ML estimates for materials that may not exist (not simulated directly)

Task: estimate the ML-DFT (r2SCAN) result for ScY2Ag3 in P3_121.
Answer: average interband ε₂ between 800 and 2500 nm 31.6

Q: What does ML-DFT (r2SCAN) give for Ti2Ir5Fe in Pbam?
A: The estimated band gap with SOC is 0.00 eV.

Task: estimate the ML-DFT (r2SCAN) result for Ca4Al6In2Ga3Bi2Rh in Pmmm.
Answer: 633 nm reflectance 58.1 %

Task: estimate the ML-DFT (r2SCAN) result for HfBiPt2 in Amm2.
Answer: maximum Drude plasma frequency 5.45 eV